Estimates for ideal, clean interfaces

surrogate r²SCAN+rVV10 run on scandium trialuminide (100) on lead chlorofluoride (001) (remark: this method failed a lab check: work of separation) finished: separation work = 0.88 J m⁻²
surrogate r²SCAN+rVV10 run on Pm-3m Ni3Si(110) on R-3c TeO3(0001) (remark: this method failed a lab check: work of separation) finished: separation work = 4.35 J m⁻²
surrogate r²SCAN+rVV10 run on rhodium(001)/rock salt-type hafnium nitride (001) (remark: this method has passed no lab check, and failed one on pairs that react) finished: ideal work of separation (W_sep) = 4.42 J m⁻²
surrogate r²SCAN+rVV10 run on NbIr3(110) on BST50(110) [perovskite (100)] (remark: this method failed a lab check: work of separation) finished: separation work = 2.6 J m⁻²